However they are worded, all statements below give machine-learned estimates of the named method's results, not calculations or measurements. Some random noise has been added.

According to surrogate r2SCAN, the interfacial segregation energy (energy at the preferred interface site, taking the semiconductor interior as zero) for one Hf atom in an interstitial position placed at the amorphous Ti$_{0.6}$Zn$_{0.4}$O$_{1.6}$-on-SiGe (001) interface (remark: an idealized interface; a learned potential made the glass) equals -5.04 eV.
Our surrogate r2SCAN estimate of the best-site segregation energy for an interface between Ti$_{2}$AlC and SiGe (001) containing one Ta atom in an interstitial position (remark: an idealized interface) is about -3.62 eV.
With exchange and correlation described by surrogate r2SCAN, the interfacial segregation energy (energy at the preferred interface site, taking the semiconductor interior as zero) for the Sc_i defect at the Nb$_{3}$Ge/Ge (110) interface (remark: an idealized interface) is -2.69 eV.
[surrogate r2SCAN] The interfacial dopant segregation energy for a single Au interstitial at the junction of NbGe$_{2}$ (CrSi2 type) and Si (111) (remark: an idealized interface) is -1.86 eV.
